At the ML-HSE06 on a learned potential's paths level, interstitial Al (Al_i) diffusion in ZnAl2GeAs4 [Cmc21] (ion charge: 3, path: the easiest) shows a diffusion barrier of 0.9 eV.

At the ML-HSE06 on a learned potential's paths level, interstitial In (In_i) diffusion in FeInO3 [P1] (ion charge: 2, path: the easiest) shows a diffusion barrier of 0.9 eV.

According to ML-HSE06 on a learned potential's paths, migration of the Ga vacancy in YGaPo2 [R-3m] (path: the easiest) has a diffusion barrier of 0.9 eV.

At the ML-r²SCAN on a learned potential's paths level, Pb migration by the interstitial mechanism in Pb4RuTi3O12 [I4mm] (charge: 2, path: the easiest) shows a diffusion barrier of 0.1 eV.

At the ML-r²SCAN on a learned potential's paths level, interstitial Be (Be_i) diffusion in Mg3BeS4 [I-42m] (ion charge: 2, path: the easiest) shows a diffusion barrier of 0.9 eV.

At the ML-HSE06 on a learned potential's paths level, interstitial Sr (Sr_i) diffusion in strontium fluoride (SrF2) [P42/mnm] (ion charge: 2, path: the easiest) shows a diffusion barrier of 0.8 eV.

According to ML-r²SCAN on a learned potential's paths, migration of the O vacancy in hafnium oxide (HfO2) [Pbca] (ion charge: -2, path: the easiest) has a diffusion barrier of 0.7 eV.

According to ML-r²SCAN on a learned potential's paths, interstitial Ag (Ag_i) diffusion in AgZn2GaS4 [I-42m] (ion charge: 1, path: the easiest) has a diffusion barrier of 0.2 eV.

According to ML-r²SCAN on a learned potential's paths, F migration by the interstitial mechanism in K2Bi2(SO3)3F2 [Cm] (charge: -1, path: the easiest) has a diffusion barrier of 0.3 eV.

At the ML-r²SCAN on a learned potential's paths level, interstitial Ca (Ca_i) diffusion in CaBe7Se8 [F-43m] (ion charge: 2, path: the easiest) shows a diffusion barrier of 0.8 eV.

According to ML-r²SCAN on a learned potential's paths, Ba migration by the interstitial mechanism in BaCO3 [Pnma] (charge: 2, path: the easiest) has a diffusion barrier of 0.5 eV.

At the ML-r²SCAN on a learned potential's paths level, migration of the O vacancy in antimony trioxide (Sb2O3) [Ia-3] (ion charge: -2, path: the easiest) shows a diffusion barrier of 0.6 eV.

At the ML-r²SCAN on a learned potential's paths level, interstitial Ag (Ag_i) diffusion in CaScAg6 [C2/m] (path: the easiest) shows a diffusion barrier of 0.1 eV.

According to ML-HSE06 on a learned potential's paths, migration of the Gd vacancy in gadolinium tantalate (GdTaO4) [P2/c] (ion charge: 3, path: the easiest) has a diffusion barrier of 2.8 eV.

According to ML-HSE06 on a learned potential's paths, S migration by the vacancy mechanism in EuSc3S6 [Fdd2] (charge: -2, path: the easiest) has a diffusion barrier of 0.9 eV.

At the ML-r²SCAN on a learned potential's paths level, migration of the Ba vacancy in barium metaphosphate (BaP2O6) [C222] (ion charge: 2, path: the easiest) shows a diffusion barrier of 1.6 eV.

At the ML-r²SCAN on a learned potential's paths level, migration of the Si vacancy in LiZnSiB6 [Cmce] (path: the easiest) shows a diffusion barrier of 1.6 eV.

According to ML-HSE06 on a learned potential's paths, Sb migration by the vacancy mechanism in Sb2O2Te [I4/mmm] (charge: 3, path: the easiest) has a diffusion barrier of 1.6 eV.

According to ML-HSE06 on a learned potential's paths, interstitial Sn (Sn_i) diffusion in CdAl2SnSb4 [I-4] (ion charge: 1, path: the easiest) has a diffusion barrier of 0.7 eV.

According to ML-r²SCAN+rVV10 on a learned potential's paths, migration of the Sb vacancy in ordered In0.125Al0.875Sb [I-42d] (ion charge: -3, path: the easiest) has a diffusion barrier of 1.9 eV.

At the ML-r²SCAN on a learned potential's paths level, migration of the Y vacancy in Y6CuGe6Bi5 [Pmmn] (path: the easiest) shows a diffusion barrier of 1.8 eV.

According to ML-HSE06 on a learned potential's paths, Gd migration by the vacancy mechanism in GdAsO4 [C2/c] (charge: 3, path: the easiest) has a diffusion barrier of 2.8 eV.

At the ML-r²SCAN on a learned potential's paths level, Y migration by the vacancy mechanism in Y12Fe6Ge [Im-3] (path: the easiest) shows a diffusion barrier of 0.7 eV.

At the ML-r²SCAN on a learned potential's paths level, Si migration by the interstitial mechanism in ScSi [Cmcm] (path: the easiest) shows a diffusion barrier of 0.8 eV.

According to ML-HSE06 on a learned potential's paths, migration of the As vacancy in WSi2As4 [P-6m2] (ion charge: 2, path: the easiest) has a diffusion barrier of 1.3 eV.

According to ML-r²SCAN on a learned potential's paths, O migration by the vacancy mechanism in ScSbO4 [P2/c] (charge: -2, path: the easiest) has a diffusion barrier of 1.2 eV.

According to ML-r²SCAN on a learned potential's paths, Ba migration by the vacancy mechanism in BaBi2O4 [Pnma] (charge: 2, path: the easiest) has a diffusion barrier of 1.1 eV.

At the ML-HSE06 on a learned potential's paths level, migration of the O vacancy in PdUO4 [C2/m] (ion charge: -2, path: the easiest) shows a diffusion barrier of 0.7 eV.

According to ML-r²SCAN on a learned potential's paths, Sb migration by the interstitial mechanism in MgSb [Pm-3m] (path: the easiest) has a diffusion barrier of 0.0 eV.

According to ML-HSE06 on a learned potential's paths, migration of the Hg vacancy in HgGa2SnAs4 [Cm] (ion charge: 2, path: the easiest) has a diffusion barrier of 1.3 eV.

At the ML-r²SCAN on a learned potential's paths level, migration of the Al vacancy in AlGaO3 [P63/mmc] (ion charge: 3, path: the easiest) shows a diffusion barrier of 2.5 eV.

According to ML-r²SCAN on a learned potential's paths, migration of the O vacancy in lead metavanadate (PbV2O6) [C2/m] (ion charge: -2, path: the easiest) has a diffusion barrier of 0.5 eV.